# Learned estimates of DFT results (not first-principles results)

At the ML-r2SCAN level, SrPt2B2C in I4/mmm shows a bulk modulus of 182 GPa.
According to ML-r2SCAN, Rh6Sn5B2 in P-62m has a bulk modulus of 165 GPa.
According to ML-r2SCAN, SrLiSO3·2H2O in Cm has a bulk modulus of 43 GPa.
According to ML-r2SCAN+U, Sm7YMo10P4O52 in R-3 has a bulk modulus of 53 GPa.
At the ML-r2SCAN+U level, Ag2VO2 in P-3m1 shows a bulk modulus of 140 GPa.
According to ML-r2SCAN+rVV10, SrMg2As2 in P-3m1 has a bulk modulus of 54 GPa.
According to ML-r2SCAN, KNa2LiZn4As4 in R3m has a bulk modulus of 43 GPa.
At the ML-r2SCAN level, TiPdAu4 in C2/m shows a bulk modulus of 166 GPa.